# ML estimates for materials that may not exist

[ML-HSE06+SOC] In0.8125Al0.1875As0.5625P0.4375/AlAs interface, (110) orientation, at the in-plane lattice constant of InAs (remark: this method failed a lab check): valence band offset Ev(In0.8125Al0.1875As0.5625P0.4375) − Ev(AlAs) = 0.1 eV
[ML-HSE06+SOC] Ge0.875Si0.125/Ge0.0625Si0.9375 interface, (001) orientation, at the in-plane lattice constant of Si (remark: this method failed a lab check): valence band offset Ev(Si0.125Ge0.875) − Ev(Si0.9375Ge0.0625) = 0.9 eV
[ML-HSE06+SOC] Ga0.0625Al0.9375P/AlP0.25As0.75 interface, (110) orientation, at the in-plane lattice constant of InP (remark: this method failed a lab check): valence band offset Ev(Al0.9375Ga0.0625P) − Ev(AlAs0.75P0.25) = -0.2 eV
[ML-HSE06+SOC] GaSb0.25As0.75/Ge interface, (001) orientation, at the in-plane lattice constant of Si (remark: this method failed a lab check): valence band offset Ev(GaAs0.75Sb0.25) − Ev(Ge) = -0.2 eV
[ML-HSE06+SOC] GaAs/Al0.625Ga0.375As0.1875Sb0.8125 interface, (001) orientation, at the in-plane lattice constant of GaAs (remark: this method failed a lab check): valence band offset Ev(GaAs) − Ev(Al0.625Ga0.375As0.1875Sb0.8125) = -0.7 eV
[ML-HSE06+SOC] AlP0.25As0.75/Ga0.875Al0.125As interface, (110) orientation, at the in-plane lattice constant of GaAs (remark: this method failed a lab check): valence band offset Ev(AlAs0.75P0.25) − Ev(Al0.125Ga0.875As) = -0.6 eV
[ML-HSE06+SOC] In0.6875Al0.3125As0.3125P0.6875/InAs0.1875P0.8125 on Al0.1875Ga0.8125As(001) (remark: this method failed a lab check): valence band offset Ev(In0.6875Al0.3125As0.3125P0.6875) − Ev(InAs0.1875P0.8125) = -0.2 eV
[ML-HSE06+SOC] InP0.375As0.625/Ga0.25Al0.75Sb interface, (110) orientation, at the in-plane lattice constant of In0.3125Ga0.6875Sb (remark: this method failed a lab check): valence band offset Ev(InAs0.625P0.375) − Ev(Al0.75Ga0.25Sb) = -0.3 eV
[ML-HSE06+SOC] Al0.9375Ga0.0625Sb/ZnSe0.6875Te0.3125 on InAs0.25P0.75(110) (remark: this method failed a lab check): valence band offset Ev(Al0.9375Ga0.0625Sb) − Ev(ZnSe0.6875Te0.3125) = 1.1 eV
[ML-HSE06+SOC] AlAs0.75Sb0.25/GaAs0.0625Sb0.9375 on GaSb(110) (remark: this method failed a lab check): valence band offset Ev(AlAs0.75Sb0.25) − Ev(GaAs0.0625Sb0.9375) = -0.7 eV
[ML-HSE06+SOC] MgSe0.4375S0.5625/Ga0.25In0.75P interface, (001) orientation, at the in-plane lattice constant of In0.875Ga0.125P (remark: this method failed a lab check): valence band offset Ev(MgS0.5625Se0.4375) − Ev(In0.75Ga0.25P) = -1.6 eV
[ML-HSE06+SOC] In0.25Al0.625Ga0.125As0.25P0.75/Ga0.8125In0.1875As interface, (001) orientation, at the in-plane lattice constant of InP (remark: this method failed a lab check): valence band offset Ev(In0.25Al0.625Ga0.125As0.25P0.75) − Ev(In0.1875Ga0.8125As) = -0.5 eV